A fitted model's guesses for real and hypothetical materials (not first-principles results)

SiSn<sub>2</sub>Te<sub>3</sub>Se<sub>3</sub> (space group Cc, monoclinic)
functional: ML-r2SCAN+rVV10
vibrational free energy at 100 K: 17 meV/atom

Ca<sub>4</sub>In<sub>2</sub>Te<sub>5</sub> (space group P-3m1, trigonal)
functional: ML-r2SCAN
vibrational free energy at 100 K: 12 meV/atom

Pr2SiO4Te (space group Pbcm)
functional: ML-r2SCAN
vibrational free energy at 100 K: 62 meV/atom

monoclinic gadolinium tungstate
functional: ML-r2SCAN
vibrational free energy at 100 K: 68 meV/atom

ZnAl<sub>2</sub>SiN<sub>4</sub> (space group I-42m, tetragonal)
functional: ML-r2SCAN
vibrational free energy at 100 K: 96 meV/atom

SrAlSbO<sub>5</sub> (space group P-1, triclinic)
functional: ML-r2SCAN
vibrational free energy at 100 K: 73 meV/atom

BiAlO<sub>3</sub> (space group R-3c, rhombohedral)
functional: ML-r2SCAN
vibrational free energy at 100 K: 63 meV/atom

YZn (space group Pm-3m)
functional: ML-r2SCAN
vibrational free energy at 100 K: 14 meV/atom